Estimates, from a fitted model

Columns: ML-estimated bulk modulus [GPa]; ML-estimated Debye temperature Θ_D [K]; ML-estimated fusion temperature [K]
GaSi: 73 387 711